At the ML-r2SCAN+U level, SrCu$_3$Cr$_4$O$_{12}$ [Im-3] shows a reflectance at 633 nm of 21.4 %.
According to ML-r2SCAN, BaSr$_6$Na$_2$ [C2/m] has a ρ of 2.41 g/cm^3.
At the ML-r2SCAN+U level, Sr$_6$CuTi$_2$WO$_{14}$ [C2] shows an energetic preference for ferromagnetism over the lowest-lying alternative ordering of -4 meV per magnetic atom.
At the ML-r2SCAN level, Gd$_2$VO$_4$(SbO$_4$) [P-42c] shows a valence-band hole effective mass within the ab plane of 4.8 m_e.